A fitted model's guesses for known or invented materials

[ML-HSE06 with spin–orbit coupling] GaAs1−xSbx (x = 0.3125)/In0.4375Al0.5625As0.1875P0.8125 heterostructure, pseudomorphic on InP(001) (remark: this method failed a lab check): conduction band offset of the second layer with respect to the first layer = 0.3 eV
[ML-r²SCAN] Zr16Au17Ni15(1 0 0) slab in I-43m: energy of oxygen adsorption with the regularized-restored SCAN (r²SCAN) functional = -2.2 eV
[ML-DD-RSH-CAM] La2O2S in P-3m1, O vacancy (remark: further charges may be stable): (0/-1) charge transition level above the VBM = 4.3 eV
[ML-r²SCAN] LuAl3O6 in P21/c: effective mass of holes = 5 m_0
[ML-r²SCAN] LiSb(1 0 1) slab in P21/c: surface energy γ = 0.3 J/m2
[ML-r²SCAN] LaCu2Si2 in I4/mmm, neutral Cu vacancy (V_Cu), copper chemical potential at its upper limit: E_f = 1.3 eV
[ML-r²SCAN+rVV10 with HSE06 band edges] hexagonal MoN (10-10)/α-ZnAl2S4 (100) interface (remark: this method failed a lab check): Schottky barrier Φn = 1.0 eV
[ML-r²SCAN] V6SnAs in Pnma: ΔEf = -0.3 eV atom⁻¹
[ML-r²SCAN+rVV10 with HSE06 band edges] tetragonal MgF2 (101) on a rhombohedral InBO3 (10-11) substrate, fit 2: valence band offset of the film with respect to the substrate = -2.5 eV
[ML-r²SCAN] Na3Mg2Zn2NbS8(1 1 0) slab in P-4: ionization energy = 5.3 eV
[ML-r²SCAN] melt-quenched amorphous B2O3-Nb2O5 (molar ratio 53:47) (remark: a learned potential made the glass): dielectric constant κ (static) = 11
[ML-r²SCAN, from the Fermi surface] GdPtGe in C2/m: mean plasma frequency = 3.5 eV